# Properties predicted by machine learning for possibly hypothetical materials

Task: estimate the ML-r2SCAN result for ScBa2CBi (P4/mmm).
Answer: shear modulus of elasticity 34 GPa

Q: What does ML-HSE06 give for Ta on Ti's site in NaCuTiS3 (Pnma) (remark: further charges may be stable)?
A: The (+/0) level relative to the valence band maximum is 0.6 eV.

Task: estimate the ML-r2SCAN on a learned potential's paths result for diffusion of interstitial yttrium in Ga2Co3Y (P6/mmm) (path: the easiest).
Answer: activation barrier for hopping 1.1 eV

Q: What does ML-r2SCAN give for CdAs2O6 (P-31m) (at 300 K)?
A: The kL (no isotope scattering) is 13 W/(m K).

Task: estimate the ML-HSE06 result for AuFeNi4S8 (F-43m).
Answer: predicted band-gap energy 0.0 eV

Q: What does ML-r2SCAN+rVV10 give for Sr2Ac3La3Ge2Sb2 (P4/nmm)?
A: The bulk modulus is 44 GPa.

Task: estimate the ML-r2SCAN result for Sr4Y7Ga3O19 (Pcca).
Answer: average LTC at 300 K excluding isotope scattering, from r2SCAN Boltzmann transport calculations 2.5 W/(m K)

Q: What does ML-r2SCAN give for Cd and Te on each other's sites in Cd3TeO5 (P3121) (charge: 0)?
A: The E_f (close antisite pair) is 1.8 eV.

Q: What does ML-r2SCAN give for Mo2Hg2O7 (P2/c)?
A: The shear modulus of elasticity is 22 GPa.

Q: What does an ML model of the study of a defect (r2SCAN, against HSE06's band edges) give for tin at the gallium position in ordered AgGaSe0.5S1.5 (C2) (remark: further charges may be stable)?
A: The defect formation energy E_f (EF at midgap, most favorable chemical potentials) is 0.5 eV.

Q: What does ML-r2SCAN give for the (01-13) surface of SrSi8 (P-3m1)?
A: The electron work function is 4.2 eV.

Task: estimate the ML-HSE06+SOC result for a ZnTe/MgTe heterostructure, coherently strained to (110)-oriented CdTe (remark: this method failed a lab check).
Answer: barrier height for holes going from ZnTe to MgTe 0.9 eV

Task: estimate the ML-r2SCAN result for the (10-12) surface of WLuB4 (P6/mmm).
Answer: electron work function 4.1 eV

Task: estimate the ML-r2SCAN with HSE06's shift result for amorphous Hf0.59Al0.23Mg0.18O0.68N0.68 (remark: a learned potential made the glass; this method failed a lab check).
Answer: predicted band gap energy by the Tauc method 3.5 eV

Q: What does ML-r2SCAN give for the a-SiO2/a-HfO2 heterostructure with a ternary oxide interlayer of 75 cation% Pm and 25 cation% Lu (remark: a learned potential made the glass; this method failed a lab check; the HfO2 is largely crystalline)?
A: The threshold-voltage change (ΔVTH) is -0.48 V.

Q: What does ML-r2SCAN+U give for LuNi7O12 (Im-3)?
A: The predicted band-gap energy is 0.0 eV.